Estimates for ideal, clean interfaces

At the estimated r2SCAN+rVV10 level, CrO₂(100) on a TaSb₂(001) substrate shows an ideal work of separation of 2.97 J/m^2.